Neural-network predictions for possibly hypothetical materials (not simulated directly).

* Fd-3m Ge(110) on Fm-3m PbSe(100): ML-r2SCAN+rVV10 with HSE06 band edges valence band offset (Ge relative to PbSe) 0.4 eV
* rhombohedral Cr12Ca8Tl3Rb5O48 (R3): ML-r2SCAN+U modulus of rigidity (G) 18 GPa
* trigonal CuLuNa9P3Se14 (P3): ML-HSEsol static dielectric constant κ 10
* 4H-SiC channel with an a-Si0.7B0.3O1.85 dielectric: ML-r2SCAN with hybrid band edges (remark: a learned potential made the glass; this method failed a lab check) conduction band offset (Si0.7B0.3O1.85 relative to 4H-SiC) 3.4 eV
* bilayer Nb2PdSe7: ML-r2SCAN+rVV10 (remark: this method failed a lab check) work of separation 0.35 J m⁻²
* crystalline NiRu on an a-ZrO2 substrate: ML-r2SCAN (remark: a learned potential made the glass; this method failed a lab check) effective work function (EWF) 4.5 eV
* LaNaN2 (P4/mmm), (110) surface: ML-r2SCAN+rVV10 γ_surf 0.6 J m⁻²
* BeO (0001)A [P6_3mc]/InTaO4 (010) [P2/c]: ML-r2SCAN+rVV10 with HSE06 band edges valence band offset (BeO relative to InTaO4) -0.3 eV